Predictions of a model fitted to DFT (not simulated directly):

AlGaN2 (0001)/PdSn interface by ML-r2SCAN with HSE06 band edges (remark: this method failed a lab check) → n-type Schottky barrier height 1.7 eV
ScGa2 on CdZnTe2(001) by ML-r2SCAN with HSE06 band edges (remark: this method failed a lab check) → n-type Schottky barrier height 0.6 eV
InP (110)/CoGa3 interface by ML-r2SCAN with HSE06 band edges (remark: this method failed a lab check) → n-type Schottky barrier height 0.3 eV
InGaAs2 (001)/LaPd3 interface by ML-r2SCAN with HSE06 band edges (remark: this method failed a lab check) → n-type Schottky barrier height -0.2 eV
GaSb (001)/Zr6FeAl2 interface by ML-r2SCAN with HSE06 band edges (remark: this method failed a lab check) → n-type Schottky barrier height 0.3 eV
ZnTe (110)/TaCo2Ga interface by ML-r2SCAN with HSE06 band edges (remark: this method failed a lab check) → n-type Schottky barrier height 1.0 eV
Si (111)/GdB6 interface, with Be segregation by ML-r2SCAN with HSE06 band edges (remark: this method failed a lab check; 4f levels left out) → n-type Schottky barrier height 0.5 eV
Mg on AlP(110) by ML-r2SCAN with HSE06 band edges (remark: this method failed a lab check) → n-type Schottky barrier height 0.6 eV
Ga2AsSb (001)/ScRh interface by ML-r2SCAN with HSE06 band edges (remark: this method failed a lab check) → n-type Schottky barrier height -0.1 eV
Ge (001)/NiAl interface by ML-r2SCAN with HSE06 band edges (remark: this method failed a lab check) → n-type Schottky barrier height 0.5 eV
Ge (111)/Ni2B interface by ML-r2SCAN with HSE06 band edges (remark: this method failed a lab check) → n-type Schottky barrier height 0.6 eV
VPt3 on AlGaAs2(110) by ML-r2SCAN with HSE06 band edges (remark: this method failed a lab check) → n-type Schottky barrier height 0.9 eV
LaSn3 on ZnSe(110) by ML-r2SCAN with HSE06 band edges (remark: this method failed a lab check) → n-type Schottky barrier height 0.7 eV
Si (111)/MgAg interface, with Ge segregation by ML-r2SCAN with HSE06 band edges (remark: this method failed a lab check) → n-type Schottky barrier height 0.5 eV
RhAs on 6H-SiC(0001) by ML-r2SCAN with HSE06 band edges (remark: this method failed a lab check) → n-type Schottky barrier height 1.1 eV
ZrCu5 on CdTe(110) by ML-r2SCAN with HSE06 band edges (remark: this method failed a lab check) → n-type Schottky barrier height 0.0 eV
AlP (001)/TaIr interface by ML-r2SCAN with HSE06 band edges (remark: this method failed a lab check) → n-type Schottky barrier height 0.6 eV
Hf2Ga on F-terminated diamond(110) by ML-r2SCAN with HSE06 band edges (remark: this method failed a lab check) → n-type Schottky barrier height 0.7 eV
Sr5Ge3 on 4H-SiC(0001) by ML-r2SCAN with HSE06 band edges (remark: this method failed a lab check) → n-type Schottky barrier height 1.0 eV
Ge (001)/ScRh3 interface by ML-r2SCAN with HSE06 band edges (remark: this method failed a lab check) → n-type Schottky barrier height 0.5 eV
Si (111)/Lu5Si3 interface, with Se segregation by ML-r2SCAN with HSE06 band edges (remark: this method failed a lab check) → n-type Schottky barrier height 0.3 eV
c-BN (110)/Ni3Si interface by ML-r2SCAN with HSE06 band edges (remark: this method failed a lab check) → n-type Schottky barrier height 3.0 eV
GaN (10-10)/Y3Au2 interface by ML-r2SCAN with HSE06 band edges (remark: this method failed a lab check) → n-type Schottky barrier height 0.9 eV
4H-SiC (000-1)/TiNi interface by ML-r2SCAN with HSE06 band edges (remark: this method failed a lab check) → n-type Schottky barrier height 1.1 eV
InGaAs2 (001)/ScB2 interface by ML-r2SCAN with HSE06 band edges (remark: this method failed a lab check) → n-type Schottky barrier height -0.2 eV
diamond (001)/Ni3Sb interface by ML-r2SCAN with HSE06 band edges (remark: this method failed a lab check) → n-type Schottky barrier height 4.4 eV
4H-SiC (000-1)/RuO2 interface by ML-r2SCAN with HSE06 band edges (remark: this method failed a lab check) → n-type Schottky barrier height 2.0 eV
InGaP2 (001)/PdZn interface by ML-r2SCAN with HSE06 band edges (remark: this method failed a lab check) → n-type Schottky barrier height 0.9 eV
ZnO (0001)/TaPd3 interface by ML-r2SCAN with HSE06 band edges (remark: this method failed a lab check) → n-type Schottky barrier height -0.5 eV
Sc on AlGaN2(000-1) by ML-r2SCAN with HSE06 band edges (remark: this method failed a lab check) → n-type Schottky barrier height 1.1 eV
Si (111)/Au2Pb interface, with Ca segregation by ML-r2SCAN with HSE06 band edges (remark: this method failed a lab check) → n-type Schottky barrier height 0.6 eV
InAlAs2 (110)/RhO2 interface by ML-r2SCAN with HSE06 band edges (remark: this method failed a lab check) → n-type Schottky barrier height 1.1 eV